Predictions of a model fitted to DFT for materials that may not exist (not simulated directly)

According to ML-r2SCAN+rVV10, melt-quenched amorphous B0.73Hf0.27Ox (remark: a learned potential made the glass) has a Young's modulus of elasticity of 62 GPa. According to ML-r2SCAN+rVV10, melt-quenched amorphous titanium tellurium oxide (Te/(Ti+Te) = 0.21) (remark: a learned potential made the glass) has a Young's modulus of elasticity of 93 GPa. According to ML-r2SCAN+rVV10, amorphous As42Zn39In19 oxide (remark: a learned potential made the glass) has a Young's modulus of elasticity of 77 GPa. According to ML-r2SCAN+rVV10, melt-quenched amorphous indium tin gallium oxide (In0.5Sn0.27Ga0.23O1.635) (remark: a learned potential made the glass) has a Young's modulus of elasticity of 116 GPa.